Surrogate-model predictions

## sodium(110)–calcium oxide (110) (rock salt type) interface
ML-estimated r2SCAN+rVV10 results
remark: this method failed a lab check: a work of adhesion's change between two substrates
work of separation W_sep: 0.84 J/m2

## Pnma SrV2O6(100) on P-3m1 SrMg2N2(0001)
ML-estimated r2SCAN+rVV10 results
work of separation W_sep: 0.57 J/m2

## Fm-3m Ir(110) on Pnnm Ti2Se(010)
ML-estimated r2SCAN+rVV10 results
work of separation W_sep: 5.13 J/m2

## titanium(0001)–tantalum(V) nitride (011) (pseudobrookite type) interface
ML-estimated r2SCAN+rVV10 results
remark: this method failed its lab check
work of separation W_sep: 3.67 J/m2

## P6/mmm HfB2(11-20) on Fm-3m KF(100)
ML-estimated r2SCAN+rVV10 results
remark: this method failed a lab check: work of separation
work of separation W_sep: 0.89 J/m2

## R3m NiS(11-20) on Pm-3m Ti3AlC(100)
ML-estimated r2SCAN+rVV10 results
work of separation W_sep: 3.14 J/m2

## trigonal Rb2PtC2(10-10)/chalcopyrite CuBS2(101) junction
ML-estimated r2SCAN+rVV10 results
work of separation W_sep: 0.61 J/m2

## hexagonal titanium monoselenide (10-10)/monoclinic Pd5B2(100) junction
ML-estimated r2SCAN+rVV10 results
work of separation W_sep: 1.91 J/m2